crystal, space group, case, theory, remark, result
Ba5Ca5Bi4O3, P-1, (1-10) surface, ML-r2SCAN, -, adsorption energy of O by r2SCAN -2.12 eV
Ru3Pb deposited on Al2O3, -, -, ML-r2SCAN, a learned potential made the glass, unrelaxed work of separation 0.32 J/m²